Rough figures, taken from calculations and perturbed at random.

Note that the approximate r²SCAN metastable (-/2-) thermodynamic transition level above the valence band edge for a nearest-neighbor F(O)–Ge(Al) pair in α-Al2O3 (R-3c, No. 167) is 6.34 eV.
We report the approximate HSE metastable (2-/3-) thermodynamic transition level above the valence band edge for a nearest-neighbor C(Si)–O(i) pair in beta-N4Si3 (remark: C_Si–O_i can rearrange into a lower defect) as 5.5 eV.
Approximate HSE predicts the metastable (+/0) thermodynamic transition level above the valence band edge for C on Al's site next to interstitial H in α-Al2O3 (R-3c) to be 2.36 eV.
With approximate HSE, the metastable (4+/3+) thermodynamic transition level above the valence band edge for N(O) in zircon-type O4SiZr (remark: the host may rearrange around N_O(+4)) is 1.05 eV.
We report the approximate PBE0 metastable (0/-) thermodynamic transition level above the valence band edge for Ga(Mg) in B1 MgO as about 6.3 eV.
For the metastable (2+/+) thermodynamic transition level above the valence band edge of a nearest-neighbor O(N)–H(i) pair in wurtzite GaN, approximate HSE yields about 2.89 eV.
With approximate HSE, the metastable (+/0) thermodynamic transition level above the valence band edge for a nearest-neighbor C(O)–Mg(Hf) pair in o-HfO2 (Pca21, No. 29) is 3.3 eV.
The approximate HSE value of the metastable (-/2-) thermodynamic transition level above the valence band edge for a nearest-neighbor F(O)–v(O) pair in orthorhombic HfO2 (Pca21, No. 29) is about 5.7 eV.
The metastable (+/0) thermodynamic transition level above the valence band edge that approximate HSE assigns to a nearest-neighbor Si(La)–Y(La) pair in hexagonal La2O3 is about 5.12 eV.
For the metastable (-/2-) thermodynamic transition level above the valence band edge of a nearest-neighbor Al(Hf)–Sc(Hf) pair in monoclinic HfO4Zr (Pc, No. 7, chemically ordered alloy), approximate HSE yields 1.28 eV.
Result for Cl on O's site next to S on O's site in beta-Ga2O3 (C2/m), approximate r²SCAN level, metastable (4+/3+) thermodynamic transition level above the valence band edge: about 0.01 eV.
Q: What is the approximate HSE metastable (2+/+) thermodynamic transition level above the valence band edge for O on As's site next to interstitial H in zinc-blende GaAs (F-43m)? A: 0.32 eV.
The value we adopt for the approximate HSE metastable (2+/+) thermodynamic transition level above the valence band edge of a nearest-neighbor Li(Zn)–N(O) pair in wurtzite OZn (P63mc, No. 186) (remark: the host may rearrange around Li_Zn–N_O(+2)) is about 1.06 eV.
The approximate HSE prediction for the metastable (+/0) thermodynamic transition level above the valence band edge of Sr(Zr) in monoclinic O2Zr (remark: the host may rearrange around Sr_Zr(0)) is 0.1 eV.
If approximate r²SCAN is used for a nearest-neighbor Te(As)–v(As) pair in zinc-blende AsGa (remark: the host may rearrange around Te_As–v_As(0); Te_As–v_As can rearrange into a lower defect), the resulting metastable (+/0) thermodynamic transition level above the valence band edge is about 0.8 eV.
